Estimated by a model fitted to DFT

1. Ga2O3, interstitial Lu in charge state +3, β-phase: ML-r2SCAN activation energy for migration 1.38 eV